Values estimated by a neural network for materials that may not exist (not calculations)

[ML-r²SCAN] WReRu (space group Cmcm): unscreened plasma energy of free electrons = 5.91 eV